Machine-learning estimates, not calculations

Within ML-estimated r2SCAN+rVV10, a film of rhombohedral PdCoO$_2$(01-15) on rhombohedral Ti$_5$Al$_2$C$_3$(0001) is found to have a work of separation of 5.09 J/m².
Within ML-estimated r2SCAN+rVV10, a film of tetragonal zirconium dihydride (112) on orthorhombic SrCaSn(100) (remark: this method failed a lab check: work of separation) is found to have a work of separation of 1.55 J/m².
a film of tetragonal magnesium fluoride (110) on rhombohedral RbLuO$_2$(0001) was studied in ML-estimated r2SCAN+rVV10, where its work of separation equals 0.26 J/m².
Within ML-estimated r2SCAN+rVV10, a film of hexagonal zirconium(10-10) on silica(001) (P4$_1$2$_1$2) (remark: this method failed a lab check: work of separation) is found to have a work of separation of 3.24 J/m².
Within ML-estimated r2SCAN+rVV10, a film of tetragonal zirconium silicon sulfide (001) on tetragonal potassium tetrachloroplatinate (001) (remark: this method failed a lab check: work of separation) is found to have a work of separation of 0.18 J/m².
Within ML-estimated r2SCAN+rVV10, Cmcm NbB(010) on Pmn21 Ag3PSe4(010) (remark: this method failed a lab check: work of separation) is found to have a work of separation of 2.81 J/m².
Within ML-estimated r2SCAN+rVV10, a film of cubic ScPd$_3$(111) on hexagonal cobalt(10-10) is found to have a work of separation of 3.47 J/m².
the interface between copper(001) and bismuth oxide (−101) was studied in ML-estimated r2SCAN+rVV10 (remark: this method failed a lab check: a work of adhesion's change between two substrates), where its work of separation equals 1.07 J/m².
Within ML-estimated r2SCAN+rVV10, P213 PdGa(110) on I4/mcm Nb5Si3(100) is found to have a work of separation of 3.44 J/m².
Within ML-estimated r2SCAN+rVV10, a film of trigonal platinum diselenide (0001) on cubic SrHg(111) is found to have a work of separation of 1.14 J/m².
a film of body-centered tetragonal indium(001) on hexagonal pentatitanium trisilicide (10-10) was studied in ML-estimated r2SCAN+rVV10, where its work of separation equals 2.64 J/m².
Within ML-estimated r2SCAN+rVV10, a film of fcc silver(110) on L10 platinum manganese (001) is found to have a work of separation of 2.77 J/m².
Within ML-estimated r2SCAN+rVV10, a film of tetragonal praseodymium oxybromide (001) on tetragonal calcium molybdate (001) is found to have a work of separation of 0.31 J/m².
Within ML-estimated r2SCAN+rVV10, I4/mcm Zr2Si(001) on I4/mmm Ba2ZrO4(001) (remark: this method failed a lab check: work of separation) is found to have a work of separation of 1.33 J/m².
Within ML-estimated r2SCAN+rVV10, a film of hexagonal titanium(0001) on tetragonal NiSi$_3$P$_4$(102) (remark: this method failed a lab check: work of separation) is found to have a work of separation of 3.7 J/m².
Within ML-estimated r2SCAN+rVV10, Pm-3m PrB6(111) on Pnma Ca2Ge(100) (remark: this method failed a lab check: work of separation) is found to have a work of separation of 1 J/m².